Machine-learning estimates, not calculations

Formula; Method; Remark; W_sep [J m-2]
MoO₂(10-1) [P2₁/c]/Ge(110) [Fd-3m] interface; estimated r2SCAN+rVV10; this method failed a lab check: work of separation; 1.2
TaNi₂(112) [I4/mmm]/TbVO₄(110) [I4₁/amd] interface; estimated r2SCAN+rVV10; this method failed a lab check: work of separation; 2.1
Fm-3m VH2(111) on Pm-3m RuAl(100); estimated r2SCAN+rVV10; -; 4.4
YGa₂(0001) [P6/mmm]/NdPt₂(111) [Fd-3m] interface; estimated r2SCAN+rVV10; -; 2.9
TaN(11-20) [P-62m]/FeAl₃Si₂(100) [Pbcn] interface; estimated r2SCAN+rVV10; -; 2.2
NdOCl(001) [P4/nmm]/CuScO₂(11-20) [P6₃/mmc] interface; estimated r2SCAN+rVV10; -; 0.5
CoPt(100) [P4/mmm]/Cu₃PSe₄(010) [Pmn2₁] interface; estimated r2SCAN+rVV10; this method failed a lab check: work of separation; 2.2
CsAuCl₃(001) [I4/mmm]/AlN(11-20) [P6₃mc] interface; estimated r2SCAN+rVV10; -; 0.3
TiAl₃(101) [I4/mmm]/Nb₅N₆(10-12) [P6₃/mcm] interface; estimated r2SCAN+rVV10; -; 3.4
LiBr(100) [Fm-3m]/TlInS₂(0001) [P6₃/mmc] interface; estimated r2SCAN+rVV10; -; 0.2
Pm-3m TiRe(100) on Cmcm LaRh(001); estimated r2SCAN+rVV10; -; 3.6
Ni₃Sn₄(100) [C2/m]/HfS₂(0001) [P-3m1] interface; estimated r2SCAN+rVV10; this method failed a lab check: work of separation; 1.2
FeCo(110) [Pm-3m]/LaPt₂(110) [Fd-3m] interface; estimated r2SCAN+rVV10; -; 3.2
Pt(111) on top of VSi₂(11−21) (C40 type); estimated r2SCAN+rVV10; this method has passed no lab check, and failed one on pairs that react; 4.6
Cmcm TaB(111) on Pmmn Ag3Sn(001); estimated r2SCAN+rVV10; -; 2.4
Pm-3m Ti3AlC(111) on P63/mmc Zr(0001); estimated r2SCAN+rVV10; -; 4.6
P63/mmc Pm(0001) on P-6m2 MoC(10-11); estimated r2SCAN+rVV10; -; 3.2
Li(111) [Im-3m]/YZn(111) [Pm-3m] interface; estimated r2SCAN+rVV10; -; 1.8
MnPd(110) [P4/mmm]/Rh(111) [Fm-3m] interface; estimated r2SCAN+rVV10; -; 4.1
Zn(0001) on B-ended Ta2B(001) (CuAl2 structure); estimated r2SCAN+rVV10; this method has passed no lab check, and failed one on pairs that react; 2.3
P-4m2 InGaAs2(100) [zincblende (110)] on P-62m SrP(10-10); estimated r2SCAN+rVV10; -; 1.1
PtIn₂(110) [Fm-3m]/Pd₂Si(0001) [P-62m] interface; estimated r2SCAN+rVV10; -; 2.4
Ru₂B₃(10-10) [P6₃/mmc]/Ir₃Ge₇(110) [Im-3m] interface; estimated r2SCAN+rVV10; -; 3
Pm-3m LaMg(110) on Fm-3m Mg2Si(111); estimated r2SCAN+rVV10; this method failed a lab check: work of separation; 1.3